Values estimated by a neural network (not first-principles results).

## body-centered cubic Na(111)/trigonal CaMg$_{2}$As$_{2}$(0001) Schottky contact, lattice match 2
ML-r²SCAN+rVV10 with HSE06 band edges results
remark: this method failed a lab check
Schottky barrier to the conduction band: 0.60 eV

## orthorhombic Ru$_{4}$Si$_{3}$(001)/orthorhombic LaAsTe(101) Schottky contact
ML-r²SCAN+rVV10 with HSE06 band edges results
remark: this method failed a lab check
Schottky barrier to the conduction band: 0.18 eV